Rough figures, taken from calculations and perturbed at random.

Next is Cu(i) migration in zircon-type hafnium silicate (I41/amd, No. 141, 1+ charge state), where approximate r²SCAN puts the upper bound to the energy barrier for migration in three dimensions at 2.87 eV.
Question: For F incorporated on the O sublattice (F(O)) in theta-alumina, what is the metastable acceptor ionization energy (−1/0) in approximate r²SCAN? Answer: about 5.31 eV.
In the approximate HSE description of the Sc-on-Ga or Sc-on-In substitutional defect at the interface of In0.5Ga0.5As on (001) InP (1.43×10¹⁴ cm⁻²), the shift of the VBO and CBO (In0.5Ga0.5As − InP) is 0.00 eV.
According to approximate HSE, the complex binding energy (positive = bound) for neutral pair from neutral constituents for the Sr–Sc complex (Sr(Hf)–Sc(Hf)) in m-hafnium oxide (remark: the host may rearrange around Sc_Hf–Sr_Hf(0); the host may rearrange around Sr_Hf(0)) equals about 0.9 eV.
As for the Be-on-Al or Be-on-Ga substitutional defect at the interface of Al0.25Ga0.75N on (0001) GaN (0.95×10¹⁴ cm⁻²), the interface segregation energy with respect to a bulk-like site in GaN with approximate r²SCAN comes out at about 0.04 eV.
With approximate HSE, the complex binding energy (positive = bound) for neutral pair from neutral constituents for a boron–arsenic divacancy (V(B)–V(As)) in cubic boron arsenide (remark: v_As–v_B can rearrange into a lower defect; v_As(0) can rearrange into a lower defect) is about 2.72 eV.
The approximate PBE0 number for the complex binding energy (positive = bound) for (Zr(La)–H(i))[+2] formed from Zr(La)[+1] + H(i)[+1] of Zr on La's site next to interstitial H in hexagonal La2O3 (P-3m1) is about 0.42 eV.
For the valence band offset (In0.5Ga0.5As relative to InP) for the In0.5Ga0.5As/InP(001) heterojunction, the approximate r²SCAN value is 0.38 eV.
The predicted migration energy in the (0 0 1) plane for Cl(i) migration in tetragonal tin monoxide (P4/nmm, No. 129, 1- charge state), using approximate HSE, is about 0.49 eV.
Note on the Zr–Ca complex (Zr(Al)–Ca(Al)) in α-alumina: complex binding energy (positive = bound) for neutral pair from neutral constituents with approximate HSE is about 6.21 eV.
[approximate r2SCAN+rVV10 with HSE06 band edges] The conduction band offset (MoS2 relative to Mo0.25W0.75S2) for the MoS2/MoxW1−xS2 (x = 0.25) vdW heterojunction is about -0.26 eV.
The approximate r2SCAN+rVV10 with HSE06 band edges conduction band offset (TiNBr relative to Bi2Te2Se) for the TiNBr/Bi2Te2Se vdW heterojunction (remark: unreliable, as it has next to no gap) is about -0.64 eV.
For a system consisting of a Σ7(123) iridium grain boundary with co-segregated interstitial phosphorus (site 2) and interstitial nitrogen (site 3), the approximate r²SCAN mean segregation energy ΔE_seg per point defect is about -1.48 eV.
Approximate r2SCAN+rVV10 predicts the work of separation (WoS) for Nb3B4(001) on Ag(100) to be about 2.39 J/m².
Here the electron Schottky barrier for PdSi on AlAs(001) (remark: this method failed a lab check: a barrier's change between two contacts on one III–V crystal; this method failed a lab check: a barrier's change between two nitrides or other such compounds on Si or Ge) is given by approximate r2SCAN with HSE06 band edges as about 0.84 eV.
Turning to N in Co at 750 K, the approximate r²SCAN ΔG_seg at grain boundaries amounts to about -0.8 eV.
The approximate r2SCAN (VASP, on a learned potential's structure, coarse mesh) prediction for the mean segregation energy ΔE_seg per point defect of a Σ17(530) copper grain boundary with sulfur replacing the host atom at the compact site is -1.6 eV.
